# Machine-learning estimates for real and hypothetical materials

ML-r²SCAN+rVV10 with HSE06 band edges run on ML WSSe (S side down) on a CoSi2 (111) electrode (remark: this method failed a lab check) finished: Schottky barrier height for electrons = 1.10 eV